Predictions of a model fitted to DFT for possibly hypothetical materials.

Within ML-r²SCAN, Mg5In6Ga (Immm) is found to have an ε2^inter(3 eV) of 5.8.

Yb2LaBa3O9 (C2/c) was studied in ML-r²SCAN+U, where its C11 equals 175 GPa.

Within ML-r²SCAN, Ni4LaCaSi2 (P-6m2) is found to have an ε2^inter(0.75 eV) of 14.

GaPt2Y2 (C2/c) was studied in ML-r²SCAN, where its volume-normalised absorption cross-section of a small spherical particle in water over 400–700 nm equals 21 μm²/μm³.

the interface of InAs with Cd0.5625Mg0.4375S0.9375Te0.0625 grown on InP(001) was studied in ML-HSE06+SOC, where its estimated bandgap of InAs equals 0.34 eV.

Within ML-r²SCAN, Rh2BaS4 (P4/nmm) (at 300 K) is found to have a lattice part of the thermal conductivity along c of 3.2 W/(m·K).

Sb2OTeS (C2/m) was studied in ML-r²SCAN+rVV10, where its highest longitudinal-optic mode frequency at the Brillouin zone centre equals 603 cm^-1.

Sr8Co (I4/mmm) was studied in ML-r²SCAN, where its Drude plasma energy (maximum over directions) equals 2.1 eV.

Rh4GaCaGe4 (P4/mmm) was studied in ML-r²SCAN, where its K/G equals 2.4.

Sc6Si2K3Te (C2/m) was studied in ML-r²SCAN+rVV10, where its DOS at the Fermi level equals 0.53 per eV per atom.

Within ML-r²SCAN, Zn2Ni5Pd (Pbam) is found to have a reflectivity (650 nm) of 67 %.

CaMg2Cl9 (C2) was studied in ML-r²SCAN+U and HSE06, where its index of refraction equals 1.7.

a Ti(10-10) (P63/mmc)/GeAsSe(001) (Pnna) Schottky contact was studied in ML-r²SCAN+rVV10 with HSE06 band edges (remark: this method failed a lab check), where its hole Schottky barrier equals 0.9 eV.

ZnIr3Ca2As4 (P-4m2) was studied in ML-r²SCAN, where its estimated SOC-corrected band gap equals 0.0 eV.

Within ML-r²SCAN, a neutral O monovacancy in IrPbO4 (I41md) is found to have a change in net magnetic moment per vacancy of 0.01 Bohr magnetons.

CsRu9Sb2 (P4/mmm) was studied in ML-r²SCAN, where its largest sphere-integrated spin magnetic moment equals 0.5 Bohr magnetons.